Estimates, from a fitted model

Each compound, then its ML-estimated bulk modulus [GPa]
Mo$_{2}$Pb intermetallic is 165
V0.06Ta0.94Pd3B0.32 [Pm-3m] is 216
Zr$_{2}$CuNi intermetallic is 115
Zn2H6Fe is 73
LaNi2.2Fe2.8 is 106
Sc(FeP)$_{2}$ is 123
cerium arsenide (CeAs$_{2}$) is 73
barium lanthanum iron oxide (Ba$_{0.6}$La$_{0.4}$FeO$_{2.833}$) is 141